Q: What does ML-r2SCAN+D3 give for germanium-silicon-antimony-sulfur glass (34 at.% Ge, 8 at.% Si, 7 at.% Sb and 51 at.% S) (remark: a learned potential made the glass)?
A: The formation energy E$_{f}$ is -0.26 eV atom⁻¹.

Task: estimate the ML-r2SCAN+D3 result for amorphous Ge41As7Te52 (remark: a learned potential made the glass).
Answer: formation energy E$_{f}$ 0.07 eV atom⁻¹

Task: estimate the ML-r2SCAN+D3 result for gallium-silicon-arsenic-selenium glass (14 at.% Ga, 24 at.% Si, 20 at.% As and 42 at.% Se) (remark: a learned potential made the glass).
Answer: formation energy E$_{f}$ -0.27 eV atom⁻¹

Task: estimate the ML-r2SCAN+D3 result for silicon-arsenic-tellurium glass (21 at.% Si, 41 at.% As and 38 at.% Te) (remark: a learned potential made the glass).
Answer: formation energy E$_{f}$ 0.06 eV atom⁻¹

Task: estimate the ML-r²SCAN result for Ge$_{20.7}$Y$_{19.9}$O$_{35.6}$N$_{23.8}$ glass (remark: a learned potential made the glass).
Answer: formation energy E$_{f}$ -2.18 eV atom⁻¹

Task: estimate the ML-r²SCAN result for melt-quenched amorphous SiAlTaScOxNy (Si:Al:Ta:Sc = 53:32:8:7, O:N = 94:6) (remark: a learned potential made the glass).
Answer: formation energy E$_{f}$ -2.88 eV atom⁻¹

Q: What does ML-r²SCAN give for Al$_{19.7}$Si$_{11.5}$Ta$_{4.7}$O$_{64.2}$ glass (remark: a learned potential made the glass)?
A: The formation energy E$_{f}$ is -3.01 eV atom⁻¹.

Q: What does ML-r²SCAN give for Ta$_{13.8}$Si$_{12.1}$Y$_{8.6}$O$_{53}$N$_{12.4}$ glass (remark: a learned potential made the glass)?
A: The formation energy E$_{f}$ is -2.76 eV atom⁻¹.

Q: What does ML-r²SCAN give for Si$_{24}$Sr$_{8.5}$Al$_{4.4}$O$_{63.1}$ glass (remark: a learned potential made the glass)?
A: The formation energy E$_{f}$ is -3.07 eV atom⁻¹.

Task: estimate the ML-r²SCAN result for Si$_{23.4}$Ta$_{8.2}$Ti$_{2.7}$O$_{51.2}$N$_{14.4}$ glass (remark: a learned potential made the glass).
Answer: formation energy E$_{f}$ -2.44 eV atom⁻¹

Q: What does ML-r2SCAN+D3 give for germanium-tellurium-sulfur glass (43 at.% Ge, 35 at.% Te and 22 at.% S) (remark: a learned potential made the glass)?
A: The formation energy E$_{f}$ is -0.05 eV atom⁻¹.

Q: What does ML-r2SCAN+D3 give for germanium-arsenic-selenium glass (11 at.% Ge, 54 at.% As and 35 at.% Se) (remark: a learned potential made the glass)?
A: The formation energy E$_{f}$ is 0.01 eV atom⁻¹.

Task: estimate the ML-r2SCAN+D3 result for amorphous Si38S62 (remark: a learned potential made the glass).
Answer: formation energy E$_{f}$ -0.58 eV atom⁻¹

Q: What does ML-r²SCAN give for amorphous Se68Sr32 oxynitride with 40% N (remark: a learned potential made the glass)?
A: The formation energy E$_{f}$ is -1.46 eV atom⁻¹.

Q: What does ML-r²SCAN give for Si$_{23.9}$Ta$_{8.2}$Sr$_{3.6}$O$_{49.6}$N$_{14.8}$ glass (remark: a learned potential made the glass)?
A: The formation energy E$_{f}$ is -2.46 eV atom⁻¹.

Task: estimate the ML-r2SCAN+D3 result for germanium-tellurium-sulfur glass (27 at.% Ge, 6 at.% Te and 67 at.% S) (remark: a learned potential made the glass).
Answer: formation energy E$_{f}$ -0.20 eV atom⁻¹

Q: What does ML-r²SCAN give for Si$_{17.8}$Y$_{12.5}$Sr$_{7.6}$O$_{62}$ glass (remark: a learned potential made the glass)?
A: The formation energy E$_{f}$ is -3.33 eV atom⁻¹.

Task: estimate the ML-r2SCAN+D3 result for gallium-silicon-arsenic-tellurium-sulfur glass (9 at.% Ga, 18 at.% Si, 39 at.% As, 5 at.% Te and 29 at.% S) (remark: a learned potential made the glass).
Answer: formation energy E$_{f}$ -0.23 eV atom⁻¹

Task: estimate the ML-r2SCAN+D3 result for gallium-germanium-selenium-sulfur glass (14 at.% Ga, 5 at.% Ge, 72 at.% Se and 9 at.% S) (remark: a learned potential made the glass).
Answer: formation energy E$_{f}$ -0.17 eV atom⁻¹

Q: What does ML-r2SCAN+D3 give for germanium-tellurium-selenium glass (14 at.% Ge, 64 at.% Te and 22 at.% Se) (remark: a learned potential made the glass)?
A: The formation energy E$_{f}$ is 0.03 eV atom⁻¹.

Task: estimate the ML-r2SCAN+D3 result for silicon-arsenic-selenium glass (17 at.% Si, 50 at.% As and 33 at.% Se) (remark: a learned potential made the glass).
Answer: formation energy E$_{f}$ -0.08 eV atom⁻¹

Task: estimate the ML-r2SCAN+D3 result for gallium-germanium-arsenic-selenium glass (29 at.% Ga, 10 at.% Ge, 13 at.% As and 48 at.% Se) (remark: a learned potential made the glass).
Answer: formation energy E$_{f}$ -0.40 eV atom⁻¹

Task: estimate the ML-r²SCAN result for amorphous Sb oxynitride with 31% N (remark: a learned potential made the glass).
Answer: formation energy E$_{f}$ -1.19 eV atom⁻¹

Q: What does ML-r2SCAN+D3 give for silicon-arsenic-tellurium-selenium glass (30 at.% Si, 40 at.% As, 24 at.% Te and 6 at.% Se) (remark: a learned potential made the glass)?
A: The formation energy E$_{f}$ is 0.01 eV atom⁻¹.